Nb2Cu2Be15 (R-3m) / ML-r²SCAN / plasma frequency: 3.53 eV
intermetallic Sr7Y2Al42Rh8 (P4/mmm, No. 123) / ML-r²SCAN / plasma frequency: 2.93 eV
Y25Al11Ir7Ru9 (P212121) / ML-r²SCAN / plasma frequency: 1.41 eV
actinium copper arsenide (AcCuAs2) (I4/mmm, No. 139) / ML-r2SCAN+rVV10 / plasma frequency: 4.78 eV
Sr8Mg2Ga (C2/m) / ML-r²SCAN / plasma frequency: 1.82 eV
intermetallic Al9FeNi2 (P4/mbm, No. 127) / ML-r²SCAN / plasma frequency: 3.19 eV
manganese zirconium selenide (MnZrSe4) (P2/m, No. 10) / ML-r2SCAN+rVV10 / plasma frequency: 1.41 eV
CaZnGaCu2 (Pbam) / ML-r²SCAN / plasma frequency: 5.45 eV
Ti4GaTe2 (Cmcm) / ML-r²SCAN / plasma energy in r2SCAN: 1.95 eV
magnesium aluminum hydride (Mg4Al2H) (P63/m, No. 176) / ML-r²SCAN / plasma frequency: 5.09 eV
barium strontium lanthanum germanide (BaSrLa2Ge2) (P-3m1, No. 164) / ML-r²SCAN / plasma frequency: 1.76 eV
intermetallic Tl2Pt2AlIn3 (Cm, No. 8) / ML-r²SCAN / plasma frequency: 4.96 eV
intermetallic PtZn3Al3 (P63/m, No. 176) / ML-r²SCAN / plasma frequency: 5.51 eV
intermetallic Sc4Ta2MnAg (P-1, No. 2) / ML-r²SCAN / plasma frequency: 2.30 eV
intermetallic CaPd5Bi2 (I4/mmm, No. 139) / ML-r²SCAN / plasma frequency: 4.12 eV
Ti16Nb2AgMo4Pd4 (P-3m1, No. 164) / ML-r²SCAN / plasma frequency: 2.42 eV